formula; symmetry; case; theory; remark; result
RaSn3S4; P21/m; (10-1) surface; ML-r2SCAN+rVV10; -; surface energy 0.37 J/m²
Sr2SiO4; P21/c; interstitial Hf, in the growth that favours it most; ML-r2SCAN with HSE06 band edges; further charges may be stable; formation energy with Fermi level in mid gap 2.18 eV
hexagonal Hf₂N₂Se; P6₃/mmc; (10-11) surface, from the bulk band edges; ML-HSE06 hybrid DFT; -; ionization energy 4.71 eV
triclinic lithium gold iodide (LiAuI₆); P-1; -; ML-r2SCAN+rVV10; -; hole mass 1.14 m_e
Re/β-Ga₂O₃ (-201) contact; -; -; ML-r2SCAN meta-GGA; -; interface energy 1.99 J/m²
orthorhombic Co-Pd-Rh-W compound Co₄PdRh₄W; Pmmn; -; ML-r2SCAN meta-GGA; -; plasma frequency 3.58 eV
orthorhombic Er₂GeO₄S; Pbcm; -; ML-r2SCAN meta-GGA; -; static dielectric constant 17.2
triclinic rhodium gallium fluoride (RhGaF₆); P-1; -; ML-HSE06 hybrid DFT; -; predicted band gap 3.87 eV